# Values estimated by a neural network for possibly hypothetical materials (not simulated directly)

Within ML-hybrid DFT (HSE06), a (103) slab of Ba$_{2}$Mn$_{2}$OTe$_{2}$F$_{2}$ [I4/mmm, No. 139] (from the bulk band edges) is found to have an ionization energy of 4.14 eV. Within ML-r2SCAN+rVV10, a (113) slab of MgMnTe$_{2}$ [P$\bar{4}$m2, No. 115] (from the bulk band edges) is found to have an ionization energy of 6.13 eV. Within ML-DFT (r2SCAN), a (0001) slab of HfBAsH$_{4}$N [P$\bar{3}$1m, No. 162] (from the bulk band edges) is found to have an ionization energy of 3.88 eV. A (110) slab of Ni$_{2}$MgWO$_{6}$ [Fm$\bar{3}$m, No. 225] (from the bulk band edges) was studied in ML-hybrid DFT (HSE06), where its ionization energy equals 7.94 eV.